Machine-learning estimates, not calculations

AgAlS₂(103) (I4̄2d)/NaRhO₂(0001) (R3̄m)
functional: ML-estimated r2SCAN+rVV10
work of separation: 0.7 J/m²

La₂O₃(0001) (P3̄m1)/AgAuF₄(112) (I4/mcm)
functional: ML-estimated r2SCAN+rVV10
work of separation: 0.9 J/m²